1. Hf2Mn20Zn3Fe5N12 in P3m1, trigonal: ML-r2SCAN formation energy per atom -0.49 eV atom⁻¹
2. Sr4Tm2OsRuO12 in P21/c: ML-HSE06 formation energy per atom -2.57 eV atom⁻¹
3. K3TaO4 in P63mc, hexagonal: ML-PBE0 formation energy per atom -2.31 eV atom⁻¹
4. Ti3MgZn12 in P4/mmm: ML-r2SCAN formation energy per atom -0.19 eV atom⁻¹